Estimates, from a fitted model

# ML-estimated high-frequency dielectric constant; ML-estimated formation enthalpy [eV/atom]; ML-estimated band gap [eV]
Pb₂SeO₅: 4.09 -1.1 3.87
Ba0.04Sr0.96Cl2 (space group Fm-3m): 2.79 -2.9 7.46
MnCu3As2F18: 2.14 -2.2 3.46
GeAs₂S₆: 6.1 -0.23 2.45
ZrNF (zirconium nitride fluoride): 5.2 -2.8 3.14
Cs₂VAgSe₄: 4.99 -0.9 1.41
Mn₆V₂Pb₄O₂₁: 6.3 -1.9 1.65
ScAsS₄: 5.8 -0.9 2.20
Al₀.₉₃Tl₀.₀₇N: 4.45 -1.5 4.72
Zr₀.₆₂Cd₀.₃₈O₂: 4.40 -2.8 3.92
LiNbSiO₅ (space group Pnma): 3.64 -2.9 4.42
KAs₃: 7.4 -0.25 1.48
Pr₂Hf₂SeO₉: 3.91 -3.2 4.40
Ag₃VTe₄: 8.7 -0.17 0.61
WI₆ (tungsten(VI) iodide): 8.4 -0.14 0.80
Cu₀.₀₂₉₄Ag₀.₀₀₀₆As₁.₉₄Te₂.₉₄ (space group C2/m): 37.8 -0.04 0.70
LiSbGeO₅: 3.21 -2.0 4.49
LiFeF₃: 2.13 -2.7 4.68
Eu3In2N4: 9.9 -0.9 0.70
Ga₀.₈₄In₀.₁₆N: 5.2 -0.60 2.75
AlSe (aluminium monoselenide): 6.3 -1.0 2.32
SeF₆ (selenium(VI) fluoride): 1.92 -1.6 6.77
Li₃CeAs₂ (space group P3̄m1): 10.5 -1.1 0.94
SeI₄: 8.1 0.03 1.20